| crystal | theory | remark | volumetric mass density [g/cc] |
|---|---|---|---|
| amorphous HfO2-SnO2 (molar ratio 62:38) | ML-r2SCAN+rVV10 | a learned potential made the glass | 8.33 |
| amorphous La2O3-PbO-B2O3 (molar ratio 37.1:60.1:2.8) | ML-r2SCAN+rVV10 | a learned potential made the glass | 7.02 |